Learned estimates of DFT results for real and hypothetical materials.

When BaSrSnB2F12 (Cmc21) is calculated with ML-r²SCAN shifted to the HSE06 gap with spin–orbit coupling, the Abbe coefficient is 52.0. We ran ML-r²SCAN+rVV10 on Na3(CO3)2 (P-1) (T/K = 300) and found that its median free path ℓ of the phonons that carry heat is 6.1 nm. When CaYRuS3 (P-43m) is calculated with ML-r²SCAN, the net magnetic moment μ is 0.002 μB per atom. When Al2HfS4 (I-4) (at 300 K) is calculated with ML-r²SCAN, the median speed of heat-carrying phonons is 2.37 km/s. We ran ML-r²SCAN on Sc4NiGe (P4/mcc) and found that its predicted band gap with SOC is 0.00 eV. We ran ML-HSE06 on Ta3NbAg4MoW3O24 (Pc) and found that its predicted smallest same-k valence-to-conduction gap with SOC is 2.90 eV. When Ti3Rh2Zn (P4/mmm) is calculated with ML-r²SCAN, the Debye temperature θ_D is 358 K. When ZnSn3As4 (R3m) is calculated with ML-r²SCAN+rVV10, the interband contribution to ε_2 at 1 eV is 5.06.